compound; symmetry; case; method; remark; result
Pd(110)/monolayer GeSe; -; -; ML-r2SCAN+rVV10 with HSE06 band edges; this method failed a lab check; Φ_Bn 1.00 eV
In0.375Ga0.625As0.375Sb0.625/AlSb heterojunction, coherently strained to (110)-oriented Zn0.4375Mg0.5625Te; -; -; ML-HSE06 with spin–orbit coupling; this method failed a lab check; valence band offset ΔE_v (positive if lower in AlSb) 0.32 eV
Na3GaO4F; I4/mcm; at 300 K; ML-r²SCAN; -; k_L (no isotope scattering) 2.33 W/(m K)
PdGe on SiGe(001); -; -; ML-r2SCAN with HSE06 band edges; this method failed a lab check; Φ_Bn 0.79 eV